A fitted model's guesses (not simulated directly)

Task: estimate the ML-r²SCAN, quasi-harmonic to first order result for Ti3Re4C5 (R-3m).
Answer: mean linear thermal expansion coefficient at room temperature from r2SCAN 5 ×10⁻⁶ K⁻¹

Task: estimate the ML-HSE06+D3 result for Ag2Y2Ca2Te3S3 (#12).
Answer: estimated E_g 1.6 eV